Output of a DFT surrogate.

Ba3O9Ta2V (P-3m1) by ML-r2SCAN+U shifted to the HSE06 gap -> onset of direct absorption at 1 per μm 2.2 eV
KMn2S4Ti (Pnma) by ML-r2SCAN shifted to the HSE06 gap -> onset of direct absorption at 1 per μm 1.9 eV
B3H35C20O5 (P-1) by ML-r2SCAN+rVV10 shifted to the HSE06 gap -> onset of direct absorption at 1 per μm 5.0 eV
ErHf2Mo4NaO16 (R-3m) by ML-r2SCAN shifted to the HSE06 gap -> onset of direct absorption at 1 per μm 1.9 eV
AlAgO2 (R-3m) by ML-r2SCAN shifted to the HSE06 gap -> onset of direct absorption at 1 per μm 4.0 eV
Mg2CdCu3F12 (P21/c) by ML-r2SCAN+U shifted to the HSE06 gap -> onset of direct absorption at 1 per μm 5.2 eV
Ga4O3(BO3)2 (P21/c) by ML-r2SCAN shifted to the HSE06 gap -> onset of direct absorption at 1 per μm 5.6 eV
I4Na2Pb (Cmmm) by ML-r2SCAN+rVV10 shifted to the HSE06 gap -> onset of direct absorption at 1 per μm 3.8 eV
O4SeSr4Te3Zn4 (P-1) by ML-r2SCAN shifted to the HSE06 gap -> onset of direct absorption at 1 per μm 2.9 eV
Cd3CuInS5 (P1) by ML-r2SCAN+rVV10 shifted to the HSE06 gap -> onset of direct absorption at 1 per μm 1.5 eV
C15H18ClNO (P2_1) by ML-r2SCAN+rVV10 shifted to the HSE06 gap -> onset of direct absorption at 1 per μm 4.9 eV
HgI6LiMo (P-31c) by ML-r2SCAN+U shifted to the HSE06 gap -> onset of direct absorption at 1 per μm 2.0 eV